Machine-learning estimates, not calculations

## monoclinic HfO2, one Y atom in place of a host Hf atom in the first coordination shell of the N_i defect
surrogate HSE06 results
remark: shallow levels aren't counted
transition level above valence band (+3/+2): 0.11 eV